Every entry in this file is a machine-learned estimate of what the listed functional would return, not a calculated or measured result. Some random noise has been added.

The short answer is that the ML-estimated HSE06 neutral-pair binding energy (positive when the pair is more stable than its separate neutral parts) for In0.5Ga0.5As, with In and Ga in alternate (001) planes (the real alloy is mostly random) with a single Ta interstitial sitting right next to a single Si atom replacing As is 1.4 eV.
For the interstitial binding energy (relative to the existing neutral cluster and a distant neutral interstitial, positive if bound) of interstitial Hf held at a complex of one vacancy and two P on adjoining lattice sites in germanium, ML-estimated HSE06 yields 3.4 eV.
The ML-estimated r2SCAN bulk-to-interface segregation energy for interstitial Mn at the Si(110) face beneath a layer of Pd (remark: an idealized interface) is -2.3 eV.
Property: film-substrate work of separation (including relaxation, with the impurity remaining on the surface where it is more stable); system: Sb(0001) deposited over 7.5e14 atoms/cm² of Cl on Si-ended W5Si3-type W5Si3(110) (remark: this method has passed no lab check, and failed one on pairs that react); ML-estimated r2SCAN+rVV10 value: 0.2 J/m2.
The ML-estimated HSE06 result for the trapping energy (energy released when the neutral cluster binds one more neutral interstitial) of Si containing the Sc_i defect attached to a monovacancy with three Sb substituted in its first shell is 1.9 eV.
Next is the Ga-on-Ge substitution with W at a site normally held by Si as its nearest neighbour in SiGe (remark: all defects neutral), where ML-estimated HSE06 puts the defect-pair binding energy at 0.2 eV.
The ML-estimated HSE06 functional places the pair dissociation energy (energy needed to split the neutral pair into isolated neutral defects) for Na on a host lattice site directly beside substitutional B on the Si site in Si (Fd-3m) at about 0.75 eV.
The table lists the ML-estimated HSE06 defect binding energy (pair and separate parts all uncharged, positive means bound) for the nearest-neighbour configuration of substitutional Bi on the O site and a single Ru interstitial in quartz-type GeO2 as 3.36 eV.
According to ML-estimated r2SCAN, the relaxed film-substrate work of separation for Au(111) on Nb2O5(111) (B-type pentoxide structure) with an amount of O equivalent to 0.36 ML between them (remark: not checked against measurements) equals about 0.34 J/m².
For the work of adhesion (energy per area to part the interface into relaxed surfaces, leaving the impurity where the energy is lower) for the Ni(001)/tetragonal zirconia-type HfO2(101) junction incorporating C at a coverage of 1/4 ML (remark: not checked against measurements), the ML-estimated r2SCAN value is 0.9 J/m².
Method: ML-estimated r2SCAN; property: segregation energy (best interface site versus semiconductor bulk, negative values favour pile-up); structure: Bi on a host lattice site at the plane of contact between amorphous AlO1.29N0.14 and Si(001) (remark: an idealized interface; a learned potential made the glass); value: about -0.5 eV.
When Ag(001) on W-ended tungsten carbide-type WC(0001) with 1.00 ML of C trapped beneath the film (remark: not checked against measurements) is treated with ML-estimated r2SCAN, the relaxed work of adhesion is 1.56 J/m2.
With ML-estimated r2SCAN+rVV10, the relaxed work of adhesion for Nb(110) on orthorhombic perovskite-type LaScO3(010) with F impurities at 6.1e14 cm⁻² where the two meet (remark: this method failed a lab check: a work of adhesion's change between two substrates) is about 2.3 J/m².
